Estimates, from a fitted model

Columns: ML-estimated lattice thermal conductivity κ_L [W m⁻¹ K⁻¹]; ML-estimated enthalpy of formation [eV/atom]
PbSe0.2S0.8: 1.4, -0.50
MnMo2S4: 8, -0.88
BiTe0.8Se0.2I: 0.75, -0.29
Ga2Ca5Sb6: 1.2, -0.85
Ca0.98Ni0.08Fe3.92Sb12.08: 1.6, -0.19
BaSrGe0.15Sn0.85: 0.68, -0.68
Ta3FeS6: 6.9, -1.14
Ba5Bi5Ga4: 0.9, -0.76